Surrogate-model predictions

| compound | symmetry | case | functional | result |
|---|---|---|---|---|
| tetragonal SrTiO3 | I4/mcm | Ca on Sr's site next to Ge on Ti's site | estimated HSE06 | complex binding energy (positive if bound) for Fermi level at the host's own trapped hole's level -0.16 eV |
| GaAs | - | carbon–zinc complex (CGa–ZnGa) | estimated HSE06 | complex binding energy (positive if bound) for neutral pair from neutral constituents 1.69 eV |